ML-r2SCAN+rVV10 with HSE06 band edges predicts that SrZnF4(001)/Bi2Se3O10(100) has a VBM of SrZnF4 relative to Bi2Se3O10 of -1.55 eV.
ML-r2SCAN+rVV10 predicts that glassy HfO2-SiO2-B2O3 (39.1 mol% SiO2 and 11.7 mol% B2O3, balance HfO2) (remark: a learned potential made the glass) has a mass density of 5.29 g/cm^3.
ML-HSE06 + SOC predicts that an InGaAs (In fraction 0.3125)/InGaAs (In fraction 0.5625) heterostructure, pseudomorphic on GaAs(110) (remark: this method failed a lab check) has a CBM of In0.5625Ga0.4375As relative to In0.3125Ga0.6875As of -0.10 eV.
ML-r2SCAN+rVV10 with HSE06 band edges predicts that the 1L SnSe/HfTe2 interface (remark: this method failed a lab check) has an electron barrier height of 1.44 eV.
ML-r2SCAN gives Ti4Nb2Ga3C3 (space group P3m1) a bulk modulus K of 163 GPa.
ML-r2SCAN gives LaIr/amorphous SiO2 (remark: a learned potential made the glass) an ideal work of separation with unrelaxed surfaces of 1.78 J/m².
ML-r2SCAN predicts that a-B14Fe81W5 (remark: a learned potential made the glass) has a mass density of 8.30 g/cm^3.
ML-r2SCAN+rVV10 with HSE06 band edges predicts that TaON(100)/HgF2(111) has a VBM of TaON relative to HgF2 of 1.59 eV.